Learned estimates of DFT results for materials that may not exist (not simulated directly).

Q: What does ML-r2SCAN+rVV10 give for tetragonal CuCoNa₂K₂O₄(116) (space group I4/mmm, tetragonal)?
A: The IP is 2.76 eV.

Task: estimate the ML-DFT-HSE06 result for amorphous Ga7Ge8Sb7Se78 (remark: a learned potential made the glass).
Answer: estimated bandgap energy with band tails omitted 1.94 eV

Task: estimate the ML-RPBE result for orthorhombic Fe₄Sr₂GeP₃(010) (space group Amm2, orthorhombic).
Answer: H adsorption energy (RPBE) -0.24 eV

Q: What does ML-r2SCAN+rVV10 give for orthorhombic HfP₄Ir₆Pt₇ (space group Pbam, orthorhombic)?
A: The shear modulus G is 77 GPa.

Q: What does ML-r2SCAN with HSE06 band edges give for a Sn atom occupying a Bi lattice site in cubic Al₅Bi₃O₁₂ (space group Ia3̄d, cubic) (in the growth regime where the defect forms most readily) (remark: further charges may be stable)?
A: The formation energy (EF = Eg/2) is 1.73 eV.

Q: What does ML-r2SCAN+rVV10 give for non-crystalline germanium-antimony-selenium (21 at.% Ge, 9 at.% Sb and 70 at.% Se) (remark: a learned potential made the glass)?
A: The ρ is 4.37 g/cm^3.

Q: What does ML-r2SCAN+rVV10 with HSE06 band edges give for a TmMg(100) [Pm3̄m] contact to MgI₂(0001) [P3̄m1] (remark: this method failed a lab check; 4f levels left out)?
A: The electron Schottky barrier is 0.24 eV.

Q: What does ML-DFT-r2SCAN give for Pb₃W in contact with Al₂O₃, interfacial oxygen 7 nm⁻² (remark: a learned potential made the glass)?
A: The unrelaxed W_sep is 1.93 J/m2.

Q: What does ML-r2SCAN+rVV10 with HSE06 band edges give for R-3m Al4C3(0001) on R-3m RbYS2(0001)?
A: The hole barrier from Al₄C₃ into RbYS₂ is -1.68 eV.

Task: estimate the ML model of the study of a defect (r2SCAN, against HSE06's band edges) result for a C interstitial in rock-salt MgO (remark: further charges may be stable).
Answer: defect formation energy E_f (EF at midgap, most favorable chemical potentials) 8.01 eV

Task: estimate the ML-DFT-HSE06 result for triclinic Cu₂Ni₁₃ (space group P1̄, triclinic).
Answer: estimated Eg 0.00 eV

Q: What does ML-r2SCAN+U give for triclinic Mn₂CdCuO₆ (space group P1̄, triclinic)?
A: The estimated Eg is 1.34 eV.

Task: estimate the ML-r2SCAN+rVV10 with HSE06 band edges result for InP(110) [F4̄3m] on top of Cs₂PtCl₆(110) [Fm3̄m].
Answer: hole barrier from InP into Cs₂PtCl₆ 2.04 eV

Task: estimate the ML-DFT-r2SCAN result for a neutral missing Y atom in orthorhombic YB₃O₆ (space group Pca2₁, orthorhombic) (under yttrium-rich conditions).
Answer: formation energy 14.99 eV

Q: What does ML-r2SCAN with HSE06 band edges give for a C atom occupying a P lattice site in monoclinic FeP₄ (space group P2₁/c, monoclinic) (remark: further charges may be stable)?
A: The (0/-) charge transition level above the VBM is 0.80 eV.

Q: What does ML-r2SCAN+U give for triclinic Al₃O₅ (space group P1̄, triclinic)?
A: The compression modulus is 191 GPa.

Task: estimate the ML-DFT-r2SCAN result for cubic Sc₄AsSe₃ (space group Pm3̄m, cubic).
Answer: resistivity ρ at 300 K 32.1 μΩ-cm

Task: estimate the ML-DFT-r2SCAN result for tetragonal Pd₄RhCa₂As₃ (space group P4̄m2, tetragonal).
Answer: Drude plasma frequency 3.47 eV

Task: estimate the ML-r2SCAN+rVV10 result for monoclinic HfRbK₆IBr₁₀ (space group P2, monoclinic).
Answer: estimated Eg 3.93 eV

Task: estimate the ML-r2SCAN+rVV10 result for monoclinic Cd₃Na₂S₆ (space group Cm, monoclinic).
Answer: ΔHf -0.73 eV/atom

Task: estimate the ML-r2SCAN+rVV10 with HSE06 band edges result for ThO₂(110) [Fm3̄m] on top of TlCl(110) [Pm3̄m].
Answer: hole barrier from ThO₂ into TlCl -1.17 eV

Q: What does ML-DFT-r2SCAN give for cubic Mg₄Te₃Se (space group Pm3̄m, cubic) (temperature: 300)?
A: The isotope-pure κph at T = 300 K, averaged over directions (BTE, r2SCAN) is 3.4 W/m·K.

Task: estimate the ML-HSE06 + SOC result for the interface of In₀.₅Al₀.₃₁₂₅Ga₀.₁₈₇₅As with In₀.₁₈₇₅Al₀.₈₁₂₅As₀.₅Sb₀.₅ on a (001) InP substrate (remark: this method failed a lab check).
Answer: electron barrier from In₀.₅Al₀.₃₁₂₅Ga₀.₁₈₇₅As into In₀.₁₈₇₅Al₀.₈₁₂₅As₀.₅Sb₀.₅ 0.66 eV

Q: What does ML-r2SCAN+rVV10 give for Pb(001) on NbN(110) (rock salt type) (remark: this method failed a lab check)?
A: The W_sep is 1.61 J/m2.

Task: estimate the ML-DFT-r2SCAN result for amorphous Mo77Co12Nb11 (remark: a learned potential made the glass).
Answer: ρ 9.66 g/cm^3

Q: What does ML-DFT-r2SCAN give for orthorhombic PtF₄ (space group Fdd2, orthorhombic) (remark: without LO-TO splitting)?
A: The highest phonon wavenumber at q = 0 (without LO–TO splitting) is 670 1/cm.

Q: What does ML-DFT-r2SCAN give for tetragonal AgAu₆Sb (space group P4/mmm, tetragonal)?
A: The shear modulus G is 14.0 GPa.

Task: estimate the ML-DFT-r2SCAN result for orthorhombic CuIrHf₄ (space group Cmmm, orthorhombic).
Answer: estimated Eg 0.00 eV

Q: What does ML-DFT-r2SCAN give for Mg2V2AgBr2F23 (space group P21)?
A: The electron band mass is 20.8 m0.

Q: What does ML-r2SCAN with HSE06 band edges give for Hf vacancy in Mg4Hf3SnO12 (space group P-1) (in the growth that favours it most) (remark: further charges may be stable)?
A: The formation energy (EF = Eg/2) is 3.68 eV.

Task: estimate the ML-DFT-r2SCAN result for monoclinic PbPt₃Li₃KO₁₀ (space group Pm, monoclinic).
Answer: electron band mass 1.29 m0

Q: What does ML-r2SCAN+rVV10 with HSE06 band edges give for InNbO₄(110) [P2/c] on top of BN(110) [F4̄3m]?
A: The hole barrier from InNbO₄ into BN is -1.77 eV.